Surrogate-model predictions

Formula & Theory & Work of separation [J m⁻²] \\
\hline
film of Mo(100) on 1T'-MoTe$_{2}$(001) & ML-estimated r2SCAN+rVV10 & 2.13 \\
film of AlGaN$_{2}$(100) [wurtzite (11-20)] on K$_{2}$SO$_{4}$(100) & ML-estimated r2SCAN+rVV10 & 0.64 \\
film of BaZnO$_{2}$(01$\bar{1}$2) on InP(100) & ML-estimated r2SCAN+rVV10 & 1.34 \\
Pnma PtSi(101) on Fddd TiSi2(001) & ML-estimated r2SCAN+rVV10 & 3.22 \\